Rough figures, taken from calculations and perturbed at random

We ran approximate r2SCAN meta-GGA on interstitial B diffusion in 4H-SiC (space group P63mc) (q = +3) and found that its (0 0 1) in-plane migration barrier is 1.84 eV.